Machine-learning estimates, not calculations

Within ML-estimated r2SCAN+rVV10, P-6m2 MoC(10-10) on P42/mnm TiO2(110) (remark: this method failed a lab check: work of separation) is found to have a work of separation of 0.89 J/m^2.
a film of AlB2(0001) on ZrB12(110) was studied in ML-estimated r2SCAN+rVV10, where its work of separation equals 3.06 J/m^2.
Within ML-estimated r2SCAN+rVV10, a film of tetragonal HfO2(101) on Li3P(0001) is found to have a work of separation of 0.86 J/m^2.
Within ML-estimated r2SCAN+rVV10, a film of YSb(100) on Cs2S(001) (remark: this method failed a lab check: work of separation) is found to have a work of separation of 0.5 J/m^2.
Fm-3m ScN(100) on Fm-3m SrS(100) was studied in ML-estimated r2SCAN+rVV10, where its work of separation equals 0.47 J/m^2.
I41md NbP(101) on Pm-3m ThRh3(100) was studied in ML-estimated r2SCAN+rVV10, where its work of separation equals 5.02 J/m^2.
a film of Ti(0001) on RbSmO2(10-14) was studied in ML-estimated r2SCAN+rVV10 (remark: this method failed a lab check: work of separation), where its work of separation equals 1.7 J/m^2.
a film of ZrB2(0001) on TiAl(101) was studied in ML-estimated r2SCAN+rVV10, where its work of separation equals 5.16 J/m^2.
Within ML-estimated r2SCAN+rVV10, Pm-3m CuAu3(110) on I-43d Sc4C3(110) (remark: this method failed a lab check: work of separation) is found to have a work of separation of 3.04 J/m^2.
Within ML-estimated r2SCAN+rVV10, a film of TbHg(100) on fcc Co(111) is found to have a work of separation of 3.48 J/m^2.
Within ML-estimated r2SCAN+rVV10, a film of PdCoO2(01-12) on Ta3AlC2(0001) is found to have a work of separation of 3.94 J/m^2.
Within ML-estimated r2SCAN+rVV10, a film of Ti3O(0001) on CsHgF3(110) (remark: this method failed a lab check: work of separation) is found to have a work of separation of 4.53 J/m^2.
Within ML-estimated r2SCAN+rVV10, a film of NbSb2(10-1) on ThN(100) is found to have a work of separation of 1.72 J/m^2.
a film of Sn(100) on NbRu(101) was studied in ML-estimated r2SCAN+rVV10, where its work of separation equals 2.95 J/m^2.
Within ML-estimated r2SCAN+rVV10, Fd-3m LaRh2(111) on P63/mmc Co(10-10) is found to have a work of separation of 2.81 J/m^2.
Within ML-estimated r2SCAN+rVV10, R-3c Ti2O3(0001) on P63/mmc MoSe2(0001) (remark: this method failed a lab check: work of separation) is found to have a work of separation of 1.11 J/m^2.
Fd-3m YIr2(110) on Pnma BaCu2Se2(001) was studied in ML-estimated r2SCAN+rVV10 (remark: this method failed a lab check: work of separation), where its work of separation equals 2.78 J/m^2.
Within ML-estimated r2SCAN+rVV10, a film of TaO2(110) on Ru2B3(10-12) is found to have a work of separation of 2.53 J/m^2.
Within ML-estimated r2SCAN+rVV10, I4/mmm Th2N2Te(101) on R-3m Bi2Se3(0001) is found to have a work of separation of 0.59 J/m^2.
Within ML-estimated r2SCAN+rVV10, Pnma CuSbS2(001) on P-3m1 MgI2(0001) is found to have a work of separation of 0.23 J/m^2.
Within ML-estimated r2SCAN+rVV10, a film of 1T'-MoTe2(001) on Tb(0001) is found to have a work of separation of 1.94 J/m^2.
a film of BaBiO3(10-1) on BaF2(110) was studied in ML-estimated r2SCAN+rVV10, where its work of separation equals 0.75 J/m^2.
Within ML-estimated r2SCAN+rVV10, a film of As2O5(100) on cubic CsPbBr3(100) is found to have a work of separation of 0.89 J/m^2.
a film of Cu3Al(100) on In(001) was studied in ML-estimated r2SCAN+rVV10, where its work of separation equals 1.71 J/m^2.